Estimated by a model fitted to DFT

[ML-estimated r2SCAN] In2O3 (space group Ia-3), Ta migration by the interstitial mechanism, bixbyite, charge +4: migration energy = 1.69 eV
[estimated r2SCAN] ZnSe, 0 state of Re_Zn–V_Zn pair, zinc-blende: rate-limiting migration barrier = 1.88 eV
[ML-r2SCAN] Y2O3, O-site Te with an adjacent O vacancy in the +2 charge state, bixbyite: migration barrier = 2.41 eV
[ML-predicted r2SCAN] HfO2 (space group Pca21), Y migration by the vacancy mechanism, polar orthorhombic, on Hf's site, paired with a vacancy of Hf, charge -5: energy barrier for diffusion (excluding formation) = 2.87 eV
[surrogate r2SCAN] MgO (space group Fm-3m), Ag(Mg) diffusing via V(Mg) carrying total charge -2, rock-salt: long-range migration barrier = 2.13 eV
[surrogate r2SCAN] zircon, ZrSiO4, As on interstitial sites [+1]: migration barrier = 0.66 eV
[ML-estimated HSE06] bulk 2H-MoS2, mobile interstitial H [+1]: kinetic barrier to long-range diffusion = 0.56 eV
[surrogate r2SCAN] 3C-SiC, interstitial Ta atom, q = +2: energy barrier for diffusion (excluding formation) = 1.83 eV
[surrogate r2SCAN] ZnTe, +1 state of interstitial Pd atoms, zinc-blende: diffusion barrier = 0.34 eV
[estimated HSE06] TiO2, P_Ti–V_Ti pair with charge -3, anatase: rate-limiting migration barrier = 3.27 eV
[ML-r2SCAN] θ-Al2O3, -1 state of Sb_Al–V_Al pair: energy barrier for diffusion (excluding formation) = 3.18 eV
[estimated r2SCAN] germanium, mobile interstitial P [0]: migration barrier = 0.43 eV
[ML-r2SCAN] TaN, substitutional Br on the N sublattice diffusing with a N vacancy, WC-type: activation energy for migration = 4.9 eV
[ML-r2SCAN] hcp Ti, As_Ti + V_Ti complex: hopping barrier for long-range diffusion = 0.97 eV
[ML-estimated r2SCAN] ZrO2 (space group P21/c), B(Zr) diffusing via V(Zr), q = -5, monoclinic: migration barrier = 2.49 eV
[ML-predicted r2SCAN] ZnO (space group P63mc), P migration by the interstitial mechanism, wurtzite, charge +1: migration barrier = 0.99 eV
[ML-estimated HSE06] BN (space group F-43m), Pd in interstitial configuration with charge 0, zinc-blende: long-range migration barrier = 1.04 eV
[ML-HSE06] Ga2O3 (space group C2/m), nitrogen hopping via vacancies, β-phase, on O's site, paired with a vacancy of O, charge +3: energy barrier for diffusion (excluding formation) = 2.02 eV
[ML-estimated r2SCAN] bulk 2H-WS2, Si on interstitial sites in the -2 charge state: migration barrier = 1.26 eV
[ML-r2SCAN] Sc2O3 (space group Ia-3), +2 state of vacancy-mediated S_O (V_O partner), bixbyite: energy barrier for diffusion (excluding formation) = 1.94 eV
[ML-HSE06] BAs (space group F-43m), migration of interstitial Ca, zinc-blende, charge +2: migration energy = 2.05 eV
[ML-predicted r2SCAN] GaSb (space group F-43m), Si_Ga + V_Ga complex, q = 0, zinc-blende: kinetic barrier to long-range diffusion = 1.69 eV
[ML-predicted HSE06] InP (space group F-43m), Cl in interstitial configuration in the +3 charge state, zinc-blende: migration enthalpy = 1.61 eV
[ML-predicted HSE06] AlAs, Cd substituting Al and migrating via a Al vacancy, q = -4, zinc-blende: migration barrier = 1.95 eV
[ML-predicted r2SCAN] ZnS (space group F-43m), Ba migration by the interstitial mechanism, zinc-blende, charge +2: long-range migration barrier = 1.08 eV
[ML-estimated r2SCAN] α-quartz SiO2, mobile interstitial Zr [+1]: migration barrier = 0.53 eV
[ML-estimated HSE06] LaAlO3 (space group R-3c), Mn migration by the interstitial mechanism, rhombohedral, charge +2: hopping barrier for long-range diffusion = 1.45 eV
[estimated r2SCAN] zinc-blende GaAs, Ta_i [+4]: migration enthalpy = 1.95 eV
[estimated HSE06] rhombohedral LiTaO3, interstitial Au atom, q = +3: energy barrier for diffusion (excluding formation) = 2.13 eV
[ML-r2SCAN] quartz-type GeO2, interstitially diffusing S in charge state -2: migration energy = 0.46 eV
[estimated HSE06] La2O3 (space group P-3m1), +1 state of As_O + V_O complex, hexagonal: kinetic barrier to long-range diffusion = 1.93 eV
[ML-estimated r2SCAN] SiGe (space group F-43m), interstitially diffusing Ni [+1], ordered zinc-blende: activation energy for migration = 0.32 eV